Crystal & Space group & Functional & Remark & Result \\
\hline
beryllium oxide (0001)B (P6$_3$mc) on top of arsenic pentoxide (100) (P2$_1$2$_1$2$_1$) & - & ML-r2SCAN+rVV10 & this method failed a lab check & work of separation per unit area 1.45 J m⁻² \\
monoclinic K$_5$SiO$_4$(OF) & C2/m, #12 & ML-HSE06 & - & predicted E$_g$ 4.75 eV \\
cadmium(10$\bar{1}$0)/1L-α-In$_2$Se$_3$ (octahedral indium down) junction & - & ML-r2SCAN+rVV10 & - & unrelaxed work of adhesion 0.52 J m⁻² \\
Fm-3m PbTe(111) on Fm-3m SrF2(111) & - & ML-r2SCAN+rVV10 & this method failed a lab check & work of separation per unit area 0.26 J m⁻² \\